A fitted model's guesses for materials that may not exist (not calculations):

ML-r2SCAN+U+rVV10 run on Mn2VGe3Mo6O28 in C2/m, at 300 K finished: κL (isotopically pure) = 3.05 W/(m·K)
ML-r²SCAN run on melt-quenched amorphous FeNiZrB (atomic ratio Fe:Ni:Zr:B = 27:22:21:30) (remark: a learned potential made the glass; the modulus is about 15% above a fully relaxed glass's) finished: tensile modulus = 157 GPa
ML-HSE06 with spin–orbit coupling run on GaAsSb (56.25% Sb)/ZnCdSe (50% Zn) interface on InP(001) (remark: this method failed a lab check) finished: conduction band discontinuity ΔEc (positive if higher in Zn0.5Cd0.5Se) = -0.28 eV
ML-r2SCAN+rVV10 run on NbPS4 in bilayer form (remark: this method failed a lab check) finished: separation energy per unit area = 0.257 J/m2
ML-HSE06 run on monoclinic Pd3Te2 in P2_1/m, monoclinic finished: predicted band-gap energy = 0.00 eV
ML-r2SCAN+rVV10 run on monoclinic VO2I2(101) surface in C2/m, monoclinic finished: specific surface energy = 0.18 J/m2
ML-r2SCAN+rVV10 with HSE06 band edges run on P-3m1 Sc2C(10-10) on P42/nmc ZrO2(001) (remark: this method failed a lab check) finished: electron Schottky barrier = 0.78 eV
ML-r2SCAN+rVV10 run on amorphous Ti46Al26Mo15Si13 oxide (remark: a learned potential made the glass) finished: tensile modulus = 100 GPa
an ML model of the study of a defect (r2SCAN, against HSE06's band edges) run on CdPt(PO4)2 in C2/m, H on O's site (remark: further charges may be stable) finished: defect formation energy for a midgap Fermi level, minimized over the allowed atomic chemical potentials = 1.74 eV
ML-HSE06 run on monoclinic LaGaSe3 in C2/m, monoclinic, Ge_Ga (remark: further charges may be stable) finished: (+1/0) CTL above the VBM = 1.33 eV
ML-r²SCAN run on cubic HfCuNi4 in F-43m, cubic finished: predicted band-gap energy = 0.00 eV
ML-r2SCAN+rVV10 with HSE06 band edges run on molybdite-structured MoO3(100)–Mo(110) interface finished: electron Schottky barrier = 0.34 eV
ML-r2SCAN+rVV10 with HSE06 band edges run on orthorhombic Ba2ZnSb2(010) on rhombohedral InF3(10-14) finished: valence band discontinuity ΔEv (positive if higher in Ba2ZnSb2) = 6.01 eV
ML-r²SCAN run on crystalline Zr3Tl electrode on amorphous ZrO2, with 7 interfacial O atoms per nm² (remark: a learned potential made the glass; this method failed a lab check) finished: effective work function (EWF) = 3.56 eV
ML-r2SCAN+rVV10 run on glassy Al–W–O (21.9 at.% Al, 11.3 at.% W and 66.8 at.% O) (remark: a learned potential made the glass) finished: dens. = 4.63 g/cc
ML-RPBE run on orthorhombic Ag3Pb(001) surface in Pmmn, orthorhombic finished: Ead of H using RPBE = 0.32 eV